Approximate values from a learned model for materials that may not exist (not calculations).

Q: What does ML-r²SCAN+rVV10 give for Mg2TiCN4 [Cm]?
A: The hole mass is 1.16 m_e.